| formula | symmetry | method | remark | estimated bandgap energy [eV] |
|---|---|---|---|---|
| Mo$_2$O$_5$Cl$_2$ | Cc | ML-hybrid DFT (HSE06) | - | 3.00 |
| FeB$_7$As$_8$O$_{32}$ | I$\bar{4}$ | ML-hybrid DFT (HSE06) | - | 4.76 |
| BaTeS$_3$ | P2$_1$/c | ML-hybrid DFT (HSE06) | - | 2.62 |
| H$_3$V$_4$O$_8$ | Cm | ML-hybrid DFT (HSE06) | - | 1.49 |
| HgZn$_2$BeTe$_2$Se$_2$ | P$\bar{4}$2m | ML-G0W0 with spin-orbit coupling | - | 1.75 |
| Pt$_2$Ir$_4$ScEr$_6$Y | F$\bar{4}$3m | ML-hybrid DFT (HSE06) | 4f levels left out | 0.00 |
| Cu$_3$TmBa$_2$O$_6$ | P4/mmm | ML-hybrid DFT (HSE06) | 4f levels left out | 2.41 |
| MgUO2I4 | C2/m, No. 12 | ML-hybrid DFT (HSE06) | - | 1.62 |
| LaIr2PtAs | P4/nmm | ML-hybrid DFT (HSE06) | - | 0.00 |
| La4Zr3O12 | P1 | ML-DD-RSH-CAM with spin-orbit coupling | - | 6.53 |
| Mg5InTe6 | R-3m | ML-hybrid DFT (HSE06) | - | 0.00 |
| UGeI$_3$Br$_2$Cl$_3$ | C2/c | ML-hybrid DFT (HSE06) | - | 2.11 |
| Rh$_3$AlAg$_2$O$_7$ | R3m | ML-hybrid DFT (HSE06) | - | 2.38 |
| CdSb$_2$O$_6$ | C2/m | ML-hybrid DFT (HSE06) | - | 3.20 |
| LaRuO4F | C2/m, No. 12 | ML-hybrid DFT (HSE06) | - | 2.38 |
| RuCs$_2$Cl$_4$F$_2$ | I4/mmm | ML-hybrid DFT (HSE06) | - | 2.31 |
| CdSe | P63mc | ML-HSE06+D3 | - | 1.62 |
| Ti$_2$HfBa$_2$Cs$_2$O$_8$F$_2$ | Fmm2 | ML-hybrid DFT (HSE06) | - | 3.79 |
| SrZn7O8 | P3m1 | ML-GW (G0W0 from r²SCAN) | - | 2.79 |
| BeHgMg$_2$Te$_4$ | Pmn2$_1$ | ML-hybrid DFT (HSE06) | - | 2.24 |
| SmAgGe28Te6Se24 | Pm | ML-hybrid DFT (HSE06) | 4f levels left out | 0.81 |
| PdZrBa$_2$Se$_3$O$_3$ | Fm$\bar{3}$m | ML-hybrid DFT (HSE06) | - | 0.10 |
| VZnBaF$_7$ | P2$_1$/c | ML-hybrid DFT (HSE06) | - | 3.69 |
| ordered In$_{0.75}$Al$_{0.25}$Se | I4/mmm | ML-GW (G0W0 from r²SCAN) | - | 0.33 |
| Bi$_4$ScI$_5$O$_5$ | P$\bar{1}$ | ML-hybrid DFT (HSE06) | - | 2.41 |
| Sc2Ti6WN9 | P42/nnm | ML-HSE06+D3 | - | 0.00 |
| Rb3Er3CeS8 | R-3m | ML-hybrid DFT (HSE06) | 4f levels left out | 2.46 |
| Hf$_2$MoSe$_4$ | P4$_2$/mnm | ML-hybrid DFT (HSE06) | - | 0.03 |
| Ca2SnO4 | Pbam | ML-hybrid DFT (HSE06) | - | 4.48 |
| CuLaTe$_2$ | P2/m | ML-hybrid DFT (HSE06) | - | 1.01 |
| Mg8Hg7SeS14 | C2/c | ML-GW (G0W0 from r²SCAN) | - | 2.39 |
| AgCu$_3$Li$_2$K$_2$F$_{12}$ | Pm | ML-hybrid DFT (HSE06) | - | 1.33 |